* Ir3FeEr2 in P6_3/mmc, hexagonal: ML-r2SCAN meta-GGA rigidity modulus 72 GPa